Predictions of a model fitted to DFT for known or invented materials:

[ML-r2SCAN] tetragonal Sr2LaZr3AsO8 in No. 129: E_coh = 6.68 eV per atom
[ML-r2SCAN+U and HSE06] orthorhombic Na2UO2(LaO3) in No. 63: frequency of the strongest IR mode = 383 cm-1